| compound | space group | system | theory | remark | formation energy with Fermi level at valence band top (charge +1) [eV] |
|---|---|---|---|---|---|
| triclinic C11H10MoNO4Pt | P-1 | substitutional chlorine impurity at the oxygen site (Cl_O), in the growth environment that most promotes this defect | ML-r²SCAN with HSE06 band edges | further charges may be stable | 0.87 |
| chalcopyrite MgGeSb2 | - | substitutional aluminum impurity at the magnesium site (Al_Mg), in the growth environment that most promotes this defect | ML-r²SCAN+rVV10 with HSE06 band edges | further charges may be stable | 0.01 |
| Dy3CuGeSe7 | P63 | Eu on Cu's site, in the growth that favours it most | ML-r²SCAN with HSE06 band edges | further charges may be stable | 0.75 |
| cubic ScF3 | Pm-3m | substitutional zirconium impurity at the scandium site (Zr_Sc), in the growth environment that most promotes this defect | ML-r²SCAN with HSE06 band edges | further charges may be stable | -5.85 |
| monoclinic ZnMg3O4 | Cm | substitutional nickel impurity at the magnesium site (Ni_Mg), in the growth environment that most promotes this defect | ML-r²SCAN with HSE06 band edges | further charges may be stable | -1.11 |
| orthorhombic Sr2GeO4 | Pna2_1 | substitutional bromine impurity at the oxygen site (Br_O), in the growth environment that most promotes this defect | ML-r²SCAN with HSE06 band edges | further charges may be stable | -1.13 |
| monoclinic In3BiS4 | Cc | substitutional zirconium impurity at the indium site (Zr_In), in the growth environment that most promotes this defect | ML-r²SCAN+rVV10 with HSE06 band edges | further charges may be stable | -0.16 |
| rhombohedral ZnMgSe2 | R3m | substitutional palladium impurity at the magnesium site (Pd_Mg), in the growth environment that most promotes this defect | ML-r²SCAN+rVV10 with HSE06 band edges | further charges may be stable | 0.76 |
| Ca2Si | Pnma | Ho on Ca's site, in the growth that favours it most | ML-r²SCAN with HSE06 band edges | further charges may be stable | -0.31 |
| monoclinic SiP2O7 | P2_1/c | phosphorus monovacancy (V_P), in the growth environment that most promotes this defect | ML-r²SCAN with HSE06 band edges | further charges may be stable | 4.38 |
| monoclinic Ag5LaBa2S6 | C2/m | sulfur monovacancy (V_S), in the growth environment that most promotes this defect | ML-r²SCAN with HSE06 band edges | further charges may be stable | 1.19 |
| CaMg3GeN4 | I41/a | Ca on Mg's site, in the growth that favours it most | ML-r²SCAN with HSE06 band edges | further charges may be stable | 0.41 |
| MgHg2CdTe4 | I-42m | La on Hg's site, in the growth that favours it most | ML-r²SCAN+rVV10 with HSE06 band edges | further charges may be stable | 0.71 |
| MgHgZn2Se4 | I-42m | Ho on Zn's site, in the growth that favours it most | ML-r²SCAN+rVV10 with HSE06 band edges | further charges may be stable | 0.02 |
| RhF3 | R-3c | Ti on F's site, in the growth that favours it most | ML-r²SCAN with HSE06 band edges | further charges may be stable | 2.28 |
| tetragonal Zn2SSe | I-42d | substitutional aluminum impurity at the zinc site (Al_Zn), in the growth environment that most promotes this defect | ML-r²SCAN+rVV10 with HSE06 band edges | further charges may be stable | -1.58 |